magnesium bismuthide (space group P-3m1, no. 164), Bi_Mg + Mg_Bi antisite pair, charge: 0; ML-r2SCAN+rVV10; energy to exchange two nearby atoms 3.30 eV